Surrogate-model predictions

Formula  Case  Theory  E$_{bind}$ (Li$_\text{Al}^{0}$ + Zn$_\text{Al}^{-}$ → (Li$_\text{Al}$–Zn$_\text{Al}$)$^{-}$, positive = bound) [eV]
sapphire (Al$_{2}$O$_{3}$)  Li$_\text{Al}$-Zn$_\text{Al}$  ML-estimated HSE06  0.39